# Values estimated by a neural network

Q: What does ML-r2SCAN give for MnBaO2 (P3_121, trigonal)?
A: The hole mass is 10.3 m_e.

Task: estimate the ML-r²SCAN with HSE06 band edges result for an Al-for-Zn substitution in ZnRb2H4 (Pnma, orthorhombic) (remark: further charges may be stable).
Answer: transition level above valence band (0/-1) 4.31 eV